* HfC2 [Fd-3m, #227], carbon vacancy migration, path: the easiest: ML-r²SCAN on a learned potential's paths migration barrier 1.5 eV
* PrNb3O9 [P21/m]: ML-r2SCAN E_form -3.1 eV atom⁻¹